Estimates from a network trained on simulations for real and hypothetical materials (not calculations):

- magnesium sulphate (MgSO4) (Cmcm, #63), point defect C_O: ML-DD-RSH-CAM (remark: further charges may be stable) (+1/0) CTL above the VBM 5.10 eV
- Pd3Al on amorphous SiO2: ML-r²SCAN (remark: a learned potential made the glass) W_sep (unrelaxed) 0.37 J m-2
- Sc3Ni/amorphous ZrO2 interface: ML-r²SCAN (remark: a learned potential made the glass) W_sep (unrelaxed) 4.62 J m-2
- Ti(0001) bonded to rutile-structured TiO2(110): ML-r²SCAN+rVV10 (remark: this method failed a lab check) work of separation W_sep 3.63 J m-2
- Co on AlGaSb2(110): ML-r²SCAN γ_int 1.51 J m-2
- Ba3SrSi2O8 (P-3m1), neutral Ba vacancy, Ba-rich: ML-r²SCAN defect formation energy 9.37 eV
- Ru6BiTe2 (I4mm, #107), (001) face: ML-RPBE DFT (RPBE) adsorption energy for H* 0.00 eV
- RbB4CN3 (Amm2, #38), (111) face: ML-r²SCAN+rVV10 E_vac − E_VBM 3.34 eV